# Learned estimates of DFT results for possibly hypothetical materials

Zn0.25Mg0.75Se/In0.5Al0.5As on InP(001) by ML-HSE06 + spin-orbit coupling (remark: this method failed a lab check) -> valence band step from In₀.₅Al₀.₅As to Zn₀.₂₅Mg₀.₇₅Se -1.3 eV
Hg₀.₁₈₇₅Zn₀.₂₅Cd₀.₄₃₇₅Mg₀.₁₂₅Te/MgTe, (001) orientation, at the in-plane lattice constant of Hg₀.₁₈₇₅Zn₀.₂₅Cd₀.₄₃₇₅Mg₀.₁₂₅Te by ML-HSE06 + spin-orbit coupling (remark: this method failed a lab check) -> valence band step from MgTe to Hg₀.₁₈₇₅Zn₀.₂₅Cd₀.₄₃₇₅Mg₀.₁₂₅Te 0.8 eV
CdS₁₋ₓTeₓ (x = 0.4375)/InₓGa₁₋ₓAs (x = 0.8125), (001) orientation, at the in-plane lattice constant of GaSb by ML-HSE06 + spin-orbit coupling (remark: this method failed a lab check) -> valence band step from In₀.₈₁₂₅Ga₀.₁₈₇₅As to CdS₀.₅₆₂₅Te₀.₄₃₇₅ -0.5 eV
MgTe/CdS₁₋ₓTeₓ (x = 0.9375), (001) orientation, at the in-plane lattice constant of Zn₀.₁₂₅Cd₀.₈₇₅Te by ML-HSE06 + spin-orbit coupling (remark: this method failed a lab check) -> valence band step from CdS₀.₀₆₂₅Te₀.₉₃₇₅ to MgTe -0.7 eV
InAs/In₀.₁₂₅Al₀.₄₃₇₅Ga₀.₄₃₇₅Sb, (001) orientation, at the in-plane lattice constant of InAs by ML-HSE06 + spin-orbit coupling (remark: this method failed a lab check) -> valence band step from In₀.₁₂₅Al₀.₄₃₇₅Ga₀.₄₃₇₅Sb to InAs -0.5 eV
InAs₁₋ₓPₓ (x = 0.4375)/In₀.₁₈₇₅Al₀.₅₆₂₅Ga₀.₂₅Sb, (001) orientation, at the in-plane lattice constant of GaSb by ML-HSE06 + spin-orbit coupling (remark: this method failed a lab check) -> valence band step from In₀.₁₈₇₅Al₀.₅₆₂₅Ga₀.₂₅Sb to InAs₀.₅₆₂₅P₀.₄₃₇₅ -0.5 eV
Cd0.375Mg0.625Te/CdSe0.0625Te0.9375 on CdTe(001) by ML-HSE06 + spin-orbit coupling (remark: this method failed a lab check) -> valence band step from CdSe₀.₀₆₂₅Te₀.₉₃₇₅ to Cd₀.₃₇₅Mg₀.₆₂₅Te -0.4 eV
InAs/In₀.₄₃₇₅Al₀.₁₂₅Ga₀.₄₃₇₅As, (001) orientation, at the in-plane lattice constant of InAs by ML-HSE06 + spin-orbit coupling (remark: this method failed a lab check) -> valence band step from In₀.₄₃₇₅Al₀.₁₂₅Ga₀.₄₃₇₅As to InAs -0.1 eV
GaAs0.125Sb0.875/Al0.625Ga0.375As0.5625Sb0.4375 on Al0.8125Ga0.1875Sb(001) by ML-HSE06 + spin-orbit coupling (remark: this method failed a lab check) -> valence band step from Al₀.₆₂₅Ga₀.₃₇₅As₀.₅₆₂₅Sb₀.₄₃₇₅ to GaAs₀.₁₂₅Sb₀.₈₇₅ 0.4 eV
ZnS₁₋ₓTeₓ (x = 0.375)/Si₁₋ₓGeₓ (x = 0.875), (110) orientation, at the in-plane lattice constant of GaAs by ML-HSE06 + spin-orbit coupling (remark: this method failed a lab check) -> valence band step from Si₀.₁₂₅Ge₀.₈₇₅ to ZnS₀.₆₂₅Te₀.₃₇₅ -1.1 eV
GaSb/Cd0.875Mg0.125Se on ZnTe(110) by ML-HSE06 + spin-orbit coupling (remark: this method failed a lab check) -> valence band step from Cd₀.₈₇₅Mg₀.₁₂₅Se to GaSb 1.6 eV
Al0.25Ga0.75P0.1875Sb0.8125/In0.1875Al0.8125As0.625Sb0.375 on In0.75Al0.25As(001) by ML-HSE06 + spin-orbit coupling (remark: this method failed a lab check) -> valence band step from In₀.₁₈₇₅Al₀.₈₁₂₅As₀.₆₂₅Sb₀.₃₇₅ to Al₀.₂₅Ga₀.₇₅P₀.₁₈₇₅Sb₀.₈₁₂₅ 0.5 eV
InAs/Cd0.8125Mg0.1875S0.4375Se0.5625 on GaSb(110) by ML-HSE06 + spin-orbit coupling (remark: this method failed a lab check) -> valence band step from Cd₀.₈₁₂₅Mg₀.₁₈₇₅S₀.₄₃₇₅Se₀.₅₆₂₅ to InAs 1.1 eV
AlAs/Al₀.₂₅Ga₀.₇₅As₀.₅Sb₀.₅, (001) orientation, at the in-plane lattice constant of InP by ML-HSE06 + spin-orbit coupling (remark: this method failed a lab check) -> valence band step from Al₀.₂₅Ga₀.₇₅As₀.₅Sb₀.₅ to AlAs -0.7 eV
InP/Al₀.₃₇₅Ga₀.₆₂₅As₀.₂₅P₀.₇₅, (110) orientation, at the in-plane lattice constant of InP by ML-HSE06 + spin-orbit coupling (remark: this method failed a lab check) -> valence band step from Al₀.₃₇₅Ga₀.₆₂₅As₀.₂₅P₀.₇₅ to InP -0.2 eV
AlP0.75Sb0.25/In0.3125Al0.6875As0.875P0.125 on In0.25Ga0.75As(001) by ML-HSE06 + spin-orbit coupling (remark: this method failed a lab check) -> valence band step from In₀.₃₁₂₅Al₀.₆₈₇₅As₀.₈₇₅P₀.₁₂₅ to AlP₀.₇₅Sb₀.₂₅ 0.1 eV
CdₓMg₁₋ₓS (x = 0.75)/CdS₁₋ₓSeₓ (x = 0.0625), (110) orientation, at the in-plane lattice constant of InP by ML-HSE06 + spin-orbit coupling (remark: this method failed a lab check) -> valence band step from CdS₀.₉₃₇₅Se₀.₀₆₂₅ to Cd₀.₇₅Mg₀.₂₅S -0.2 eV
AlₓGa₁₋ₓAs (x = 0.3125)/In₀.₂₅Al₀.₇₅As₀.₇₅Sb₀.₂₅, (110) orientation, at the in-plane lattice constant of In₀.₁₂₅Ga₀.₈₇₅As by ML-HSE06 + spin-orbit coupling (remark: this method failed a lab check) -> valence band step from In₀.₂₅Al₀.₇₅As₀.₇₅Sb₀.₂₅ to Al₀.₃₁₂₅Ga₀.₆₈₇₅As -0.3 eV
ZnS/In0.3125Al0.6875As0.4375P0.5625 on GaAs(001) by ML-HSE06 + spin-orbit coupling (remark: this method failed a lab check) -> valence band step from In₀.₃₁₂₅Al₀.₆₈₇₅As₀.₄₃₇₅P₀.₅₆₂₅ to ZnS -0.9 eV
Si₁₋ₓGeₓ (x = 0.03125)/Ge, (110) orientation, at the in-plane lattice constant of Ge by ML-HSE06 + spin-orbit coupling (remark: this method failed a lab check) -> valence band step from Ge to Si₀.₉₆₈₇₅Ge₀.₀₃₁₂₅ -0.5 eV
GaAs0.5P0.5/Al0.25Ga0.75P on GaP(001) by ML-HSE06 + spin-orbit coupling (remark: this method failed a lab check) -> valence band step from Al₀.₂₅Ga₀.₇₅P to GaAs₀.₅P₀.₅ 0.5 eV
AlAs₁₋ₓSbₓ (x = 0.8125)/GaSb, (001) orientation, at the in-plane lattice constant of Al₀.₅Ga₀.₅Sb by ML-HSE06 + spin-orbit coupling (remark: this method failed a lab check) -> valence band step from GaSb to AlAs₀.₁₈₇₅Sb₀.₈₁₂₅ -0.5 eV
ZnₓCd₁₋ₓTe (x = 0.0625)/CdTe, (001) orientation, at the in-plane lattice constant of Zn₀.₁₈₇₅Cd₀.₈₁₂₅Te by ML-HSE06 + spin-orbit coupling (remark: this method failed a lab check) -> valence band step from CdTe to Zn₀.₀₆₂₅Cd₀.₉₃₇₅Te 0.0 eV
InₓAl₁₋ₓAs (x = 0.125)/Al₀.₅Ga₀.₅As₀.₅P₀.₅, (001) orientation, at the in-plane lattice constant of GaAs by ML-HSE06 + spin-orbit coupling (remark: this method failed a lab check) -> valence band step from Al₀.₅Ga₀.₅As₀.₅P₀.₅ to In₀.₁₂₅Al₀.₈₇₅As 0.0 eV
AlₓGa₁₋ₓSb (x = 0.4375)/In₀.₂₅Al₀.₅₆₂₅Ga₀.₁₈₇₅As₀.₂₅Sb₀.₇₅, (001) orientation, at the in-plane lattice constant of Al₀.₇₅Ga₀.₂₅Sb by ML-HSE06 + spin-orbit coupling (remark: this method failed a lab check) -> valence band step from In₀.₂₅Al₀.₅₆₂₅Ga₀.₁₈₇₅As₀.₂₅Sb₀.₇₅ to Al₀.₄₃₇₅Ga₀.₅₆₂₅Sb 0.1 eV
InₓGa₁₋ₓAs (x = 0.1875)/CdS₁₋ₓSeₓ (x = 0.5625), (001) orientation, at the in-plane lattice constant of InP by ML-HSE06 + spin-orbit coupling (remark: this method failed a lab check) -> valence band step from CdS₀.₄₃₇₅Se₀.₅₆₂₅ to In₀.₁₈₇₅Ga₀.₈₁₂₅As 1.0 eV
ZnSe0.9375Te0.0625/Al0.9375Ga0.0625As on InAs(001) by ML-HSE06 + spin-orbit coupling (remark: this method failed a lab check) -> valence band step from Al₀.₉₃₇₅Ga₀.₀₆₂₅As to ZnSe₀.₉₃₇₅Te₀.₀₆₂₅ -0.3 eV
In0.625Ga0.375As/In0.0625Al0.5Ga0.4375Sb on GaSb(001) by ML-HSE06 + spin-orbit coupling (remark: this method failed a lab check) -> valence band step from In₀.₀₆₂₅Al₀.₅Ga₀.₄₃₇₅Sb to In₀.₆₂₅Ga₀.₃₇₅As -0.3 eV
GaAs₁₋ₓPₓ (x = 0.875)/HgₓZn₁₋ₓS (x = 0.4375), (001) orientation, at the in-plane lattice constant of Zn₀.₇₅Cd₀.₂₅Se by ML-HSE06 + spin-orbit coupling (remark: this method failed a lab check) -> valence band step from Hg₀.₄₃₇₅Zn₀.₅₆₂₅S to GaAs₀.₁₂₅P₀.₈₇₅ 0.7 eV
Ge/CdS0.75Se0.25 on CdS0.125Se0.875(001) by ML-HSE06 + spin-orbit coupling (remark: this method failed a lab check) -> valence band step from CdS₀.₇₅Se₀.₂₅ to Ge 1.7 eV
CdS₁₋ₓSeₓ (x = 0.6875)/ZnS₁₋ₓTeₓ (x = 0.375), (001) orientation, at the in-plane lattice constant of AlSb by ML-HSE06 + spin-orbit coupling (remark: this method failed a lab check) -> valence band step from ZnS₀.₆₂₅Te₀.₃₇₅ to CdS₀.₃₁₂₅Se₀.₆₈₇₅ -0.7 eV
MgS₁₋ₓSeₓ (x = 0.6875)/In₀.₅₆₂₅Ga₀.₄₃₇₅As₀.₆₂₅Sb₀.₃₇₅, (001) orientation, at the in-plane lattice constant of ZnSe₀.₅Te₀.₅ by ML-HSE06 + spin-orbit coupling (remark: this method failed a lab check) -> valence band step from In₀.₅₆₂₅Ga₀.₄₃₇₅As₀.₆₂₅Sb₀.₃₇₅ to MgS₀.₃₁₂₅Se₀.₆₈₇₅ -2.4 eV